Estimated by a model fitted to DFT

Compound & Functional & Remark & Work of separation [J/m^2] \\
\hline
Co(100) (Fm-3m) on a PbSe(100) (Fm-3m) substrate & estimated r2SCAN+rVV10 & this method failed a lab check: work of separation & 1.68 \\
Ta$_{3}$Al$_{2}$C(110) (P4$_{1}$32) on a SiO$_{2}$(100) (I-42d) substrate & estimated r2SCAN+rVV10 & this method failed a lab check: work of separation & 2.74 \\
P63/mmc ZrNi3(0001) on Fd-3m YIr2(111) & estimated r2SCAN+rVV10 & - & 4.24 \\
Pm-3m ZrIr3(100) on Fm-3m LaMg3(100) & estimated r2SCAN+rVV10 & - & 3.93 \\